# Learned estimates of DFT results (not calculations)

Ru$_3$Ni on top of HfO$_2$; ML-r2SCAN (remark: a learned potential made the glass); unrelaxed work of separation: 2.01 J/m²
CrRu on top of SiO$_2$; ML-r2SCAN (remark: a learned potential made the glass); unrelaxed work of separation: 1.25 J/m²
Cu$_3$La on top of Al$_2$O$_3$, interfacial oxygen 7 nm⁻²; ML-r2SCAN (remark: a learned potential made the glass); unrelaxed work of separation: 2.75 J/m²
Ti$_3$Hf on top of HfSiO$_4$, interfacial oxygen 2 nm⁻²; ML-r2SCAN (remark: a learned potential made the glass); unrelaxed work of separation: 2.89 J/m²
Hf on top of HfSiO$_4$; ML-r2SCAN (remark: a learned potential made the glass); unrelaxed work of separation: 2.96 J/m²
Ta3Hf on amorphous Al2O3 with 4.5 O/nm² between them; ML-r2SCAN (remark: a learned potential made the glass); unrelaxed work of separation: 2.63 J/m²
FeRu on top of SiO$_2$; ML-r2SCAN (remark: a learned potential made the glass); unrelaxed work of separation: 0.94 J/m²
Ta$_3$Os on top of HfSiO$_4$; ML-r2SCAN (remark: a learned potential made the glass); unrelaxed work of separation: 2.32 J/m²
crystalline MoTi on top of ZrO$_2$, interfacial oxygen 4.5 nm⁻²; ML-r2SCAN (remark: a learned potential made the glass); unrelaxed work of separation: 3.79 J/m²
HfPt on top of SiO$_2$; ML-r2SCAN (remark: a learned potential made the glass); unrelaxed work of separation: 2.16 J/m²
largely disordered CaTc on top of Al$_2$O$_3$, interfacial oxygen 4.5 nm⁻²; ML-r2SCAN (remark: a learned potential made the glass); unrelaxed work of separation: 2.84 J/m²
crystalline Ni3Tc on amorphous Al2O3 with 4.5 O/nm² between them; ML-r2SCAN (remark: a learned potential made the glass); unrelaxed work of separation: 1.94 J/m²
crystalline Nb$_3$HfC$_4$ on top of HfSiO$_4$; ML-r2SCAN (remark: a learned potential made the glass); unrelaxed work of separation: 1.14 J/m²
crystalline Hf$_3$ZrC$_4$ on top of HfSiO$_4$; ML-r2SCAN (remark: a learned potential made the glass); unrelaxed work of separation: 1.25 J/m²
Ru$_3$Tl on top of Al$_2$O$_3$; ML-r2SCAN (remark: a learned potential made the glass); unrelaxed work of separation: 0.49 J/m²
crystalline MoWN$_2$ on top of Al$_2$O$_3$, interfacial oxygen 2 nm⁻²; ML-r2SCAN (remark: a learned potential made the glass); unrelaxed work of separation: 2.60 J/m²
Y$_3$Co on top of HfO$_2$; ML-r2SCAN (remark: a learned potential made the glass); unrelaxed work of separation: 3.59 J/m²
Ti$_3$Cd on top of HfO$_2$, interfacial oxygen 2 nm⁻²; ML-r2SCAN (remark: a learned potential made the glass); unrelaxed work of separation: 3.50 J/m²
Mo$_3$La on top of HfO$_2$, interfacial oxygen 4.5 nm⁻²; ML-r2SCAN (remark: a learned potential made the glass); unrelaxed work of separation: 3.13 J/m²
Cu3Ti on amorphous Al2O3; ML-r2SCAN (remark: a learned potential made the glass); unrelaxed work of separation: 1.78 J/m²
largely disordered Ni$_3$Ga on top of ZrO$_2$; ML-r2SCAN (remark: a learned potential made the glass); unrelaxed work of separation: 1.45 J/m²
Ta$_3$Si on top of HfO$_2$; ML-r2SCAN (remark: a learned potential made the glass); unrelaxed work of separation: 2.64 J/m²
Mo$_3$Ba on top of HfO$_2$; ML-r2SCAN (remark: a learned potential made the glass); unrelaxed work of separation: 2.20 J/m²
crystalline Nb$_3$TiN$_4$ on top of Al$_2$O$_3$; ML-r2SCAN (remark: a learned potential made the glass); unrelaxed work of separation: 1.22 J/m²
crystalline Cu on top of SiO$_2$; ML-r2SCAN (remark: a learned potential made the glass); unrelaxed work of separation: 0.25 J/m²
Ag$_3$Al on top of HfO$_2$; ML-r2SCAN (remark: a learned potential made the glass); unrelaxed work of separation: 1.17 J/m²
Mo$_3$Ru on top of HfO$_2$, interfacial oxygen 7 nm⁻²; ML-r2SCAN (remark: a learned potential made the glass); unrelaxed work of separation: 2.79 J/m²
Ta$_3$Zr on top of HfSiO$_4$; ML-r2SCAN (remark: a learned potential made the glass); unrelaxed work of separation: 2.42 J/m²
GaTi on top of HfO$_2$; ML-r2SCAN (remark: a learned potential made the glass); unrelaxed work of separation: 2.26 J/m²
Nb$_3$Ni on top of HfO$_2$; ML-r2SCAN (remark: a learned potential made the glass); unrelaxed work of separation: 2.97 J/m²
crystalline W$_3$Ir on top of ZrO$_2$; ML-r2SCAN (remark: a learned potential made the glass); unrelaxed work of separation: 3.26 J/m²